These calculated values have been blurred a little, so none is exact

Calculations on the boron-chlorine pair (B_C–Cl_C) in 4H-silicon carbide (P6₃mc) with approximate HSE06 yield a transition level above valence band (0/-1) of 2.09 eV.